Estimates, from a fitted model

Columns: ML-estimated fundamental gap [eV]; ML-estimated heat conductivity [W/(m K)]; ML-estimated bulk modulus B [GPa]; ML-estimated polycrystalline shear modulus [GPa]
Mg0.25Mn0.75SiN2: 3.7 8.5 190 93
Zn(YO3)2: 4.6 3.74 140 55
Cu0.3Tl0.2GePb1.75S4: 1.7 0.52 34 16.0
GdScS2.98Te0.02 (Pnma, no. 62): 2.0 1.37 80 38.4
Ru0.1Zr0.9O2: 2.8 4.32 190 84
Zn0.97S1.98Se0.02: 2.6 2.83 80 36.3
Ba2LaAlMg3Te8: 1.9 0.56 33 18.3
K2FeSi3Se8: 2.1 1.00 22 10.7